Estimates, from a fitted model

For each compound: ML-estimated specific resistance [μΩ cm]; ML-estimated atomic volume [Å³]; ML-estimated bulk modulus [gigapascals]
YCd<sub>3</sub>Pd<sub>3</sub>: 18.6, 19.05, 104
MgSc<sub>3</sub>B: 67, 20.1, 70
FeNi<sub>2</sub>S<sub>0.24</sub>Se<sub>3.76</sub>: 205, 17.00, 75
V2Si: 89, 13.31, 187
VGa<sub>3</sub>: 88, 15.07, 111
Be<sub>0.8</sub>Pd<sub>0.2</sub>: 14.5, 9.14, 147
CaNiB: 38.9, 15.97, 83
NbNiGe: 115, 14.18, 185
Rh<sub>2.6</sub>Ga<sub>0.4</sub>Sn<sub>2</sub>S<sub>2</sub>: 175, 17.98, 120
SiCu: 14.7, 14.02, 119
Pd<sub>50</sub>Mn<sub>35</sub>Ge<sub>15</sub>: 43.7, 14.92, 125
Na5Ba3C: 71, 42.3, 10.2
Ti<sub>3</sub>GaC<sub>2</sub>: 33.0, 12.53, 175
GeRu<sub>2</sub>: 160, 13.87, 236
Ca<sub>0.51</sub>Ni<sub>13.49</sub>P<sub>7</sub>: 55, 11.75, 176
Mn<sub>2</sub>SeIr<sub>2</sub>: 154, 15.76, 140
TbAgSn (P-62m, no. 189): 64, 23.5, 74
Sr<sub>0.96</sub>Ba<sub>0.04</sub> (P6<sub>3</sub>/mmc, no. 194): 26.2, 56.2, 12.0
V2GaC: 33.6, 11.96, 191
LuRu<sub>3</sub>Si<sub>2</sub>: 74, 15.09, 206
Fe<sub>2</sub>Pt (P6<sub>3</sub>/mmc, no. 194): 25.2, 13.49, 168
Eu<sub>2</sub>Mg<sub>3</sub>Cu<sub>8.23</sub>Pd<sub>0.77</sub>As<sub>7</sub>: 136, 17.13, 80
Ge<sub>2</sub>PdRe<sub>4</sub>Y<sub>2</sub>: 157, 17.59, 172
ScGe13 (Fm-3c): 55, 20.4, 75